Machine-learning estimates for real and hypothetical materials (not calculations).

* hexagonal Er<sub>3</sub>CuSiS<sub>7</sub> in P6<sub>3</sub>, hexagonal: ML-r2SCAN+rVV10 static dielectric constant ε<sub>0</sub> 15
* monoclinic Na<sub>2</sub>ZnSiS<sub>4</sub> in Pc, monoclinic, Na diffusion via vacancies, ion charge: 1, path: the easiest: ML-HSE06 on a learned potential's paths diffusion energy barrier 0.3 eV